Note: every value here is a machine-learned estimate of the named method's result; none was calculated or measured. Some random noise has been added.

Within the ML-r2SCAN approximation, the relaxed interfacial work of separation for an overlayer of Au(001) on CoSi(110) (FeSi structure) with 0.80 ML of Al at the buried interface (remark: not checked against measurements) takes the value 1.8 J/m2.
ML-HSE06 trap binding energy (last interstitial only, all species neutral, positive if trapped) for Ge (Fd-3m) containing an extra vanadium atom between lattice sites attached to a vacancy with one B on neighbouring lattice sites: 4.31 eV.
Using ML-HSE06, we find that the defect binding energy (pair and separate parts all uncharged, positive means bound) for substitutional Cl and Fe at a site normally held by Si side by side in silicon is about 2.0 eV.
For a complex of interstitial S and interstitial Ru at nearest-neighbour separation in germanium, ML-HSE06 gives the neutral complex binding energy as 1.1 eV.
If ML-r2SCAN is used for an interstitial O atom at the interface of Ge(111) with an overlayer of PtSi (remark: an idealized interface), the resulting segregation energy per dopant atom is about -0.3 eV.
Note on the Hf (hcp)/Si(110) heterointerface hosting interstitial C (remark: an idealized interface): interface segregation energy with ML-r2SCAN is about -3.5 eV.
Our ML-r2SCAN estimate of the best-site segregation energy for a single Al atom replacing Si at the interface between VIr and Si(111) (remark: an idealized interface) is -1.5 eV.
The table lists the ML-HSE06 pairwise binding energy for Ge on the Si sublattice paired with substitutional Ru on the Si site at nearest-neighbour distance in HfSiO4 (I41/amd) (remark: all defects neutral) as 0.8 eV.
Within ML-HSE06, the pair stabilization energy (energy saved by combining two neutral defects into a neutral complex) for the Ge vacancy and substitutional O on the Si site on neighbouring sites in SiGe, ordered as zinc blende (the real alloy is random) comes to 1.7 eV.
The entry for HfO2 (Pca21) containing a single C atom replacing O and the As-on-O substitution as nearest neighbours records the ML-HSE06 pair binding energy (energy of the isolated neutral defects minus that of the neutral pair) as 2.11 eV.
For interstitial vanadium at the interface that SiGe(110) forms with Cd (remark: an idealized interface), the ML-r2SCAN interfacial dopant segregation energy is -0.95 eV.
Checked the ML-HSE06 neutral-pair binding energy (positive when the pair is more stable than its separate neutral parts) for the nearest-neighbour pair of the F_Se substitutional defect and an empty Zn lattice site in zinc-blende ZnSe and got 2.92 eV.
The short answer is that the ML-r2SCAN+rVV10 relaxed work of separation (impurity left on the energetically preferred surface) for Sb(0001) deposited over S impurities at 4.2e14 cm⁻² on rutile-type TiO2(110) (remark: this method failed a lab check: a work of adhesion's change between two substrates) is 0.15 J/m2.
The predicted relaxed film-substrate work of separation for an interface holding C at 4.9 atoms per nm² between Mo(110) and TiO2-ended SrTiO3(001) (cubic perovskite structure) (remark: not checked against measurements), using ML-r2SCAN, is 1.0 J/m².
For a vacancy on the Sb sublattice next to the Si-on-Sb substitution in GaSb (F-43m), the neutral complex binding energy at the ML-HSE06 level of theory is about 0.0 eV.
In this work, the interfacial segregation energy (energy at the preferred interface site, taking the semiconductor interior as zero) for substitutional N on the Si site located at the Si(001)/CaGe boundary (remark: an idealized interface) at the ML-r2SCAN level is -2.0 eV.
For the work of separation of fluorite-type CaF2(111) covered first with B at an areal density of 7.9 nm^-2 and then with Ru(0001) (remark: not checked against measurements), ML-r2SCAN yields 0.5 J/m².
With the ML-r2SCAN functional, the segregation energy per dopant atom for one In atom in place of a host Si atom at the boundary between Si(110) and a film of ErSi (remark: an idealized interface) works out to about -0.46 eV.
